Estimates for ideal, clean interfaces

Q: What does surrogate r2SCAN+rVV10 give for a hafnium diboride (10-11)/K2Pt(110) junction (remark: this method failed a lab check: work of separation)?
A: The interface separation energy is 1.6 J/m².

Q: What does surrogate r2SCAN+rVV10 give for I4/mcm Fe2B(001) on Fd-3m Ca2Ta2O7(100) (remark: this method failed a lab check: work of separation)?
A: The interface separation energy is 1.1 J/m².

Task: estimate the surrogate r2SCAN+rVV10 result for a cesium(110)/YGe(001) junction.
Answer: interface separation energy 0.6 J/m²

Q: What does surrogate r2SCAN+rVV10 give for a lithium oxide (111)/InGaO3(0001) junction?
A: The interface separation energy is 0.7 J/m².